Machine-learning estimates, not calculations

- SiGe, interstitial C carrying total charge -2, ordered zinc-blende: ML-predicted r2SCAN migration barrier 0.77 eV
- beta-Si3N4, complex of a Li interstitial and a Mn interstitial: ML-predicted HSE06 (remark: shallow levels aren't counted) transition level above valence band (+2/+1) 2.35 eV
- zinc-blende GaSb (F-43m), Ge-on-Ga substitution immediately neighbouring the Sb interstitial: surrogate HSE06 (remark: shallow levels aren't counted) +2/+1 level, VBM-referenced 0.12 eV
- Al2O3 (R-3c), vacancy-mediated Fe_Al (V_Al partner), q = -2, corundum: ML-predicted r2SCAN diffusion barrier 2.52 eV
- 2H-WSe2, nearest-neighbor pair of a Sr_W substitution and oxygen at a selenium site: ML-HSE06 (remark: shallow levels aren't counted) +1/0 thermodynamic level below the CBM 1.43 eV
- β-Ga2O3, iron in place of one gallium atom next to molybdenum at a gallium site: estimated HSE06 defect-pair binding energy for Fe_Ga(0) + Mo_Ga(+2) → Fe_Ga–Mo_Ga(+2) 0.09 eV
- zinc-blende ZnS, C substituting for Zn immediately neighbouring an interstitial Na atom: surrogate HSE06 (remark: shallow levels aren't counted) +1/-1 charge-state transition energy above the VBM 2.3 eV
- 4H-SiC (P63mc), Sc substituting for Si directly beside a single H interstitial: ML-estimated HSE06 binding energy associated with Sc_Si(-1) + H_i(-1) → Sc_Si–H_i(-2) -0.02 eV
- hexagonal La2O3, C_La-Sc_La complex: ML-predicted HSE06 charge-conserving binding energy for C_La(+2) + Sc_La(0) → C_La–Sc_La(+2) 0.55 eV
- HfZrO4 (Pc), 1NN complex of interstitial Cr with In occupying one Hf site, an ordered alloy: ML-HSE06 (remark: shallow levels aren't counted) transition level above valence band (+1/0) 3.1 eV
- Ge-I, first-neighbour pair formed by the Ge monovacancy and the Na interstitial: ML-HSE06 (remark: shallow levels aren't counted) energy of the -1/-2 transition above the valence band top 0.3 eV
- Sc2O3, +1 state of Cu atom at an interstitial site, bixbyite: estimated r2SCAN activation energy for migration 0.83 eV
- rhombohedral YOF, Ta(i)^+2: ML-predicted r2SCAN migration enthalpy 1.92 eV
- zinc-blende AlAs, Si_Al substitution beside a Ni atom occupying an Al site: ML-estimated HSE06 (remark: shallow levels aren't counted) +1/0 thermodynamic level (from VBM) 0.29 eV
- monoclinic ZrO2, B in place of one Zr atom paired with Mn replacing a Zr atom: surrogate HSE06 (remark: shallow levels aren't counted) -2/-3 ionization level above the VBM 3.07 eV
- diamond (C), substitutional Al on the C sublattice next to Sc on the C site: ML-predicted HSE06 binding energy (attraction positive) for Al_C(-1) + Sc_C(0) → Al_C–Sc_C(-1) 1 eV
- CdTe (F-43m), Sn migration by the interstitial mechanism, zinc-blende, charge +1: surrogate HSE06 migration barrier 0.77 eV
- α-quartz GeO2 (P3121), Cu interstitial beside C on the O site: ML-HSE06 binding energy associated with C_O(-2) + Cu_i(+1) → C_O–Cu_i(-1) 2.78 eV
- wurtzite GaN (P63mc), Cl interstitial paired with a single F atom replacing N at nearest-neighbour distance: ML-estimated HSE06 binding energy with the Fermi level at the valence band's top -0.68 eV
- zinc-blende ZnSe, C_Se substitutional defect as a nearest neighbour of Na at a site normally held by Zn: ML-predicted HSE06 (remark: shallow levels aren't counted) thermodynamic charge transition level (+1/-1) from the valence band 0.53 eV
- litharge-type SnO, S_O-V_O pair in the +2 charge state: ML-r2SCAN rate-limiting migration barrier 1.53 eV
- sinoite (Si2N2O), first-neighbour pair formed by Cl at an interstitial site and Y at a site normally held by Si: ML-estimated HSE06 (remark: shallow levels aren't counted) ε(+1/0) referenced to the valence band edge 0.68 eV
- anatase TiO2, single C interstitial with the Ti vacancy as its nearest neighbour: surrogate HSE06 (remark: shallow levels aren't counted) location of ε(+4/+2) above the valence band edge 1.27 eV
- InGaZnO4 (P2/m), nearest-neighbour configuration of the Sr_Zn substitutional defect and a single P atom replacing O, an ordered alloy: estimated HSE06 binding energy (positive if they attract) (P_O(+1) + Sr_Zn(0) → P_O–Sr_Zn(+1)) 0.3 eV
- hafnon (HfSiO4), substitutional Ge on the Si sublattice next to an extra, interstitial Cu atom: ML-estimated HSE06 (remark: shallow levels aren't counted) position of the +2/+1 level above the VBM 2.24 eV
- h-BN (P63/mmc), nearest-neighbor pair of La on the B site and a Br atom occupying a N site: surrogate HSE06 binding energy associated with Br_N(0) + La_B(-1) → Br_N–La_B(-1) 1.66 eV
- B4 ZnO, Zn on O's site next to interstitial H: ML-predicted HSE06 (remark: shallow levels aren't counted) transition level above valence band (+3/+1) 1.26 eV
- tetragonal SrTiO3, N interstitial carrying total charge -3: ML-HSE06 rate-limiting migration barrier 1.74 eV
- Si-I, Cr at an interstitial site next to a single Cl interstitial: ML-HSE06 (remark: shallow levels aren't counted) transition level above valence band (+1/0) 0.99 eV
- BAs (F-43m), Ge interstitial in charge state +4, zinc-blende: surrogate r2SCAN rate-limiting migration barrier 2.71 eV
- rhombohedral perovskite LaAlO3, Cu on Al's site next to N on O's site: surrogate HSE06 (remark: shallow levels aren't counted) location of ε(+2/-1) above the valence band edge 1.62 eV
- monoclinic HfO2 (P21/c), 1NN complex of C at an interstitial site with one Na atom in place of a host Hf atom: surrogate HSE06 fixed-charge binding energy for Na_Hf(-3) + C_i(-2) → Na_Hf–C_i(-5) -0.81 eV